# Output of a DFT surrogate for known or invented materials

| Compound | Theory | Remark | ΔE_v (first layer relative to the second layer) [eV] |
|---|---|---|---|
| β-Al1.25In0.25Ga0.5O3/β-Al1.5In0.5O3, (−201) orientation, at the in-plane lattice constant of β-Ga2O3 | an ML model of a dielectric-dependent hybrid + SOC | this method failed a lab check | -0.1 |